A fitted model's guesses for known or invented materials (not calculations)

Crystal; Space group; Theory; Remark; Highest phonon wavenumber at q = 0 (without LO–TO splitting) [cm⁻¹]
orthorhombic Ti6Ir16Si7; No. 69; ML-DFT (r2SCAN); without LO-TO splitting; 508
orthorhombic ZrNb3Ni2Ge6; No. 63; ML-DFT (r2SCAN); without LO-TO splitting; 299
monoclinic silver tellurate; No. 12; ML-DFT (r2SCAN); without LO-TO splitting; 679
PdAl; Pm-3m; ML-DFT (r2SCAN); without LO-TO splitting; 254
Mn3Sn2Te6; P-31c; ML-r2SCAN+rVV10; without LO-TO splitting; 178
orthorhombic K2LiPaO4; No. 36; ML-r2SCAN+U; without LO-TO splitting; 691
cuprokalininite (copper thiochromite); -; ML-DFT (r2SCAN); without LO-TO splitting; 387
monoclinic YHgGaTiO6; No. 7; ML-r2SCANh; without LO-TO splitting; 743
tetragonal LiBeAlAs2; No. 115; ML-HSEsol; without LO-TO splitting; 510
triclinic Sr2CaLa3Os2O12; No. 1; ML-DFT (r2SCAN); without LO-TO splitting; 726
triclinic Co(H3AsO4)2(H2AsO4)2; No. 2; ML-r2SCAN+U+rVV10; without LO-TO splitting; 3627
trigonal Sr3TeSeO9; No. 143; ML-DFT (r2SCAN); without LO-TO splitting; 803